Properties predicted by machine learning for known or invented materials (not calculations):

When ML h-BN supported on Cd (10-10) is calculated with ML-r²SCAN+rVV10, the unrelaxed work of separation W_sep is 0.3 J m⁻².
When crystalline TiWC2 deposited on a-HfO2, with 4.5 O/nm² at the interface is calculated with ML-DFT (r2SCAN) (remark: a learned potential made the glass), the unrelaxed work of separation is 3.2 J m⁻².
When amorphous Al1O0.33N0.78 on SiGe3 is calculated with ML-r²SCAN with hybrid band edges (remark: a learned potential made the glass; this method failed a lab check), the CBO (insulator − the semiconductor) is 1.5 eV.
We ran ML-DFT (r2SCAN) on the Sr-Ni-Ag-Sn compound Sr2NiAgSn4 in #38 and found that its Drude plasma energy ħΩ_p is 4.2 eV.